These calculated values have been blurred a little, so none is exact

Compound	System	Theory	Pair binding energy (Sn_Hf(0) + W_Hf(0) → Sn_Hf–W_Hf(0)) [eV]
monoclinic HfO2	Sn on Hf's site next to W on Hf's site	approximate HSE06	-0.24